A fitted model's guesses:

Crystal & Theory & Remark & n-type barrier height [eV] \\
\hline
Nb2CS2/germanium monosulfide monolayer junction & ML-r2SCAN+rVV10 with HSE06 band edges & this method failed a lab check & 2.15 \\
titanium diselenide/MoSSe monolayer (Se side down) junction & ML-r2SCAN+rVV10 with HSE06 band edges & this method failed a lab check & 1.67 \\
Cu3Au(111)/tin monoxide monolayer junction & ML-r2SCAN+rVV10 with HSE06 band edges & this method failed a lab check & 1.48 \\
antimony(0001)/tin selenide monolayer junction & ML-r2SCAN+rVV10 with HSE06 band edges & this method failed a lab check & 0.89 \\
niobium(100)/phosphorene monolayer junction & ML-r2SCAN+rVV10 with HSE06 band edges & this method failed a lab check & 0.90 \\
niobium carbide (100)/tungsten diselenide monolayer junction & ML-r2SCAN+rVV10 with HSE06 band edges & this method failed a lab check & 0.35 \\
nickel(110)/MoSSe monolayer (Se side down) junction & ML-r2SCAN+rVV10 with HSE06 band edges & this method failed a lab check & 0.90 \\
niobium disulfide/α-In2Se3 monolayer (tetrahedral indium down) junction & ML-r2SCAN+rVV10 with HSE06 band edges & this method failed a lab check & 1.38 \\
zirconium silicon sulfide/tin disulfide monolayer junction & ML-r2SCAN+rVV10 with HSE06 band edges & this method failed a lab check & 0.26 \\
cobalt disilicide (111)/molybdenum disulfide monolayer junction & ML-r2SCAN+rVV10 with HSE06 band edges & this method failed a lab check & 0.98 \\
monolayer InSe on Cu3Au(111) & ML-r2SCAN+rVV10 with HSE06 band edges & this method failed a lab check & 0.28 \\
niobium(110)/molybdenum diselenide monolayer junction & ML-r2SCAN+rVV10 with HSE06 band edges & this method failed a lab check & 0.76 \\